This document contains no calculations or measurements, only machine-learned estimates of what each named method would give. Some random noise has been added.

As for the W (110)/LaAlO3 (11-20) boundary decorated with 12.4 atoms/nm² of nitrogen (remark: not checked against measurements), the relaxed adhesion energy (work per area to split the interface, minimized over which surface keeps the impurity) with ML-DFT-r2SCAN comes out at 0.84 J m⁻².
The ML-DFT-r2SCAN value of the interfacial dopant segregation energy for a single magnesium atom replacing Si at an interface site in the V3Si (A15)/Si (110) stack (remark: an idealized interface) is -2.7 eV.
Density functional theory with ML-DFT-HSE06 puts the pairing energy (neutral pair from neutral constituents, energy cost of separating the pair) for the complex formed by an interstitial O atom and an interstitial Pd atom in diamond-cubic Ge at 0.4 eV.
For Sn (100) in contact with PtSi (111) across an interface containing silicon at 0.43 monolayer coverage (remark: this method has passed no lab check, and failed one on pairs that react), the relaxed work of separation expected from ML-r²SCAN+rVV10 is 1.4 J m⁻².
The ML-DFT-r2SCAN best-site segregation energy for a single sulfur atom replacing Si at an interface site in the TiCu2Al (relaxed from COD 1541231)/Si (110) stack (remark: an idealized interface) is -3.69 eV.
The table lists the ML-DFT-HSE06 binding energy (positive if they attract) (between neutral defects) for the Re-Ti pair (Re_Zr–Ti_Zr) in zircon-type ZrSiO4 as 1.0 eV.
System: a vacancy of Ge next to Br on Si's site in zinc-blende SiGe (F-43m, an ordered alloy); functional: ML-DFT-HSE06; E_bind (neutral pair from neutral constituents, > 0 is attractive): about 2.83 eV.
Based on ML-DFT-r2SCAN, the relaxed work of separation for a film of Sb (0001) on B-terminated HfB2 (0001) with nitrogen impurities at 4.9e14 cm⁻² at the interface (remark: not checked against measurements) is estimated at 0.0 J m⁻².
The incremental interstitial binding energy for the silver interstitial attached to a cluster of three C substituted next to a vacancy in diamond-cubic Ge (Fd-3m) (remark: all defects neutral), according to ML-DFT-HSE06, is 4.0 eV.
If ML-DFT-HSE06 is used for a defect pair of a Sb-for-Te substitution and a Sn-for-Zn substitution in zinc telluride (ZnTe) (F-43m), the resulting binding energy Eb (neutral defects, positive if bound) is 2.57 eV.
The ML-DFT-r2SCAN data give the segregation energy (dopant energy at the best interface site minus that inside the semiconductor) for an extra molybdenum atom between lattice sites located at the SiGe (001)/Sr5Si3 boundary (remark: an idealized interface) as -1.03 eV.
Our ML-DFT-r2SCAN estimate of the dopant segregation energy (best interface site relative to the semiconductor interior, negative if the interface is preferred) for an extra tantalum atom between lattice sites at the interface between Al0.6Nd0.4O1.5 and Si (001) (remark: an idealized interface; a learned potential made the glass) is about 0.2 eV.
Next is a monovacancy with two Se substituted in its first shell in Si after capturing an extra aluminum atom between lattice sites (remark: all defects neutral), where ML-DFT-HSE06 puts the binding energy of the added interstitial at about 3.7 eV.
[ML-DFT-r2SCAN] The work of separation (relaxed, with the impurity staying on whichever surface gives the lower energy) for the Rh (111)/VN (001) boundary decorated with 10.9 sulfur atoms per square nanometre (remark: not checked against measurements) is about 0.4 J m⁻².
For the binding energy of the complex (neutral defects, positive if bound) of Sb on O's site next to interstitial N in hexagonal La2O3 (P-3m1), ML-DFT-HSE06 yields about 1.75 eV.
Note that the ML-DFT-HSE06 Eb (neutral pair from neutral constituents, positive means attraction) for the vacancy-Fe pair (v_Zn–Fe_Zn) in zinc blende ZnS is about 3.5 eV.
With ML-DFT-HSE06, the binding energy (positive if they attract) (between neutral defects) for the complex formed by a tin-on-silicon substitution and interstitial niobium in zinc-blende SiGe (chemically ordered alloy) is 0.3 eV.
